ML-r2SCAN meta-GGA gives a-ZrO2 covered by Sr3Ag (remark: a learned potential made the glass) a rigid work of separation of 2.8 J m⁻². ML-r2SCAN meta-GGA gives a-HfO2 covered by Pt3Ni, with 4.5 O/nm² at the interface (remark: a learned potential made the glass) a rigid work of separation of 2.2 J m⁻². ML-r2SCAN meta-GGA gives a-ZrO2 covered by crystalline Mo3NbN4 (remark: a learned potential made the glass) a rigid work of separation of 2.3 J m⁻². ML-r2SCAN meta-GGA predicts that a-ZrO2 covered by AlHf (remark: a learned potential made the glass) has a rigid work of separation of 3.2 J m⁻². ML-r2SCAN meta-GGA predicts that Ni3Al on amorphous HfO2 with 7 O/nm² between them (remark: a learned potential made the glass) has a rigid work of separation of 3.7 J m⁻². ML-r2SCAN meta-GGA gives crystalline TaTiN2 on amorphous HfO2 with 2 O/nm² between them (remark: a learned potential made the glass) a rigid work of separation of 3.5 J m⁻². ML-r2SCAN meta-GGA gives crystalline Ni3Hf on amorphous Al2O3 with 4.5 O/nm² between them (remark: a learned potential made the glass) a rigid work of separation of 3.2 J m⁻². ML-r2SCAN meta-GGA gives a-HfO2 covered by largely disordered Mo3Ca, with 7 O/nm² at the interface (remark: a learned potential made the glass) a rigid work of separation of 3.3 J m⁻². ML-r2SCAN meta-GGA predicts that a-Al2O3 covered by Si3Au (remark: a learned potential made the glass) has a rigid work of separation of 1.7 J m⁻². ML-r2SCAN meta-GGA gives Tc3Lu on amorphous HfO2 (remark: a learned potential made the glass) a rigid work of separation of 3.4 J m⁻². ML-r2SCAN meta-GGA predicts that a-HfO2 covered by Pb3Sr, with 7 O/nm² at the interface (remark: a learned potential made the glass) has a rigid work of separation of 3.1 J m⁻². ML-r2SCAN meta-GGA gives a-HfSiO4 covered by largely disordered MgMo (remark: a learned potential made the glass) a rigid work of separation of 2.1 J m⁻². ML-r2SCAN meta-GGA predicts that a-HfO2 covered by Pt3Y (remark: a learned potential made the glass) has a rigid work of separation of 2.5 J m⁻². ML-r2SCAN meta-GGA predicts that a-HfSiO4 covered by RuPt (remark: a learned potential made the glass) has a rigid work of separation of 0.9 J m⁻². ML-r2SCAN meta-GGA gives a-ZrO2 covered by Sc3Ti (remark: a learned potential made the glass) a rigid work of separation of 5.0 J m⁻². ML-r2SCAN meta-GGA gives a-ZrO2 covered by crystalline Ti3HfN4 (remark: a learned potential made the glass) a rigid work of separation of 2.2 J m⁻². ML-r2SCAN meta-GGA gives a-ZrO2 covered by crystalline RhW, with 2 O/nm² at the interface (remark: a learned potential made the glass) a rigid work of separation of 3.0 J m⁻². ML-r2SCAN meta-GGA predicts that a-ZrO2 covered by crystalline Ir3Zn (remark: a learned potential made the glass) has a rigid work of separation of 1.5 J m⁻². ML-r2SCAN meta-GGA gives largely disordered LuPt on amorphous Al2O3 (remark: a learned potential made the glass) a rigid work of separation of 3.5 J m⁻². ML-r2SCAN meta-GGA gives a-HfO2 covered by crystalline Lu, with 7 O/nm² at the interface (remark: a learned potential made the glass) a rigid work of separation of 4.3 J m⁻². ML-r2SCAN meta-GGA predicts that a-Al2O3 covered by RuIr (remark: a learned potential made the glass) has a rigid work of separation of 1.6 J m⁻². ML-r2SCAN meta-GGA gives a-Al2O3 covered by RhTi, with 7 O/nm² at the interface (remark: a learned potential made the glass) a rigid work of separation of 3.1 J m⁻². ML-r2SCAN meta-GGA gives a-Al2O3 covered by crystalline TaW (remark: a learned potential made the glass) a rigid work of separation of 3.0 J m⁻². ML-r2SCAN meta-GGA gives crystalline Hf3ScN4 on amorphous HfO2 with 4.5 O/nm² between them (remark: a learned potential made the glass) a rigid work of separation of 5.4 J m⁻². ML-r2SCAN meta-GGA predicts that crystalline Hf3WN4 on amorphous Al2O3 with 2 O/nm² between them (remark: a learned potential made the glass) has a rigid work of separation of 3.7 J m⁻². ML-r2SCAN meta-GGA gives a-HfO2 covered by crystalline PtN, with 2 O/nm² at the interface (remark: a learned potential made the glass) a rigid work of separation of 2.5 J m⁻². ML-r2SCAN meta-GGA predicts that crystalline NbC on amorphous HfSiO4 with 7 O/nm² between them (remark: a learned potential made the glass) has a rigid work of separation of 1.5 J m⁻². ML-r2SCAN meta-GGA predicts that a-SiO2 covered by Sc3Sr (remark: a learned potential made the glass) has a rigid work of separation of 3.2 J m⁻². ML-r2SCAN meta-GGA predicts that TiOs on amorphous HfO2 (remark: a learned potential made the glass) has a rigid work of separation of 3.5 J m⁻². ML-r2SCAN meta-GGA gives a-SiO2 covered by Ir3Sn (remark: a learned potential made the glass) a rigid work of separation of 0.2 J m⁻². ML-r2SCAN meta-GGA gives a-HfO2 covered by crystalline Re3MoC4, with 4.5 O/nm² at the interface (remark: a learned potential made the glass) a rigid work of separation of 3.1 J m⁻². ML-r2SCAN meta-GGA gives a-HfO2 covered by crystalline HfWC2, with 4.5 O/nm² at the interface (remark: a learned potential made the glass) a rigid work of separation of 3.3 J m⁻².